Estimates, from a fitted model

For each compound: ML-estimated band gap [eV]; ML-estimated formation enthalpy [eV per atom]; ML-estimated bulk modulus [GPa]
RbPbCO3F, 4.3 -1.88 37.1
RbLi5Te3, 3.0 -1.20 22.0
BiOBr0.86I0.14, 2.2 -1.15 42.0
Ca2Pb3P3ClO12, 4.3 -2.45 62
TiGeTe4, 0.24 -0.49 28.8
HgIn2O4, 2.4 -1.51 155
CeTmSe3, 1.1 -2.14 71
Ba3In1.98Al0.02P4O16, 4.0 -2.82 67